Estimates for ideal, clean interfaces

* Ag (111)/Mo2N (101) stack: ML-r2SCAN+rVV10 (remark: this method has passed no lab check, and failed one on pairs that react) interfacial work of separation 2.09 J m⁻²
* cubic ZrMo2 (110)/orthorhombic CdP2 (110): ML-r2SCAN+rVV10 (remark: this method failed a lab check: work of separation) interfacial work of separation 3.18 J m⁻²
* cubic SrHg (100)/cubic FeS2 (100): ML-r2SCAN+rVV10 (remark: this method failed a lab check: work of separation) interfacial work of separation 1.9 J m⁻²
* Pm-3m KZnF3(110) on P21/c Ba3As14(010): ML-r2SCAN+rVV10 interfacial work of separation 0.68 J m⁻²
* hexagonal Nb4AlC3 (0001)/CuAu-I-type MnPt (101): ML-r2SCAN+rVV10 interfacial work of separation 4.23 J m⁻²
* P-6m2 NbN(10-10) on F-43m AlSb(111)B: ML-r2SCAN+rVV10 (remark: this method failed a lab check: work of separation) interfacial work of separation 0.87 J m⁻²
* P63/mmc Co(10-11) on P63/mmc V2AlC(0001): ML-r2SCAN+rVV10 interfacial work of separation 5.23 J m⁻²
* hexagonal Pt2Ge (10-10)/tetragonal Nb3Si2 (100): ML-r2SCAN+rVV10 interfacial work of separation 4.8 J m⁻²